Formula	Space group	Functional	Remark	Result
intermetallic CaHfNi10	Pmmm, #47	ML-r2SCAN	-	unscreened plasma frequency 4.0 eV
Al0.875In0.125As/In0.125Ga0.875As0.75Sb0.25 on a (001) GaAs substrate	-	ML-HSE06+SOC	this method failed a lab check	electron barrier from In0.125Al0.875As into In0.125Ga0.875As0.75Sb0.25 -0.2 eV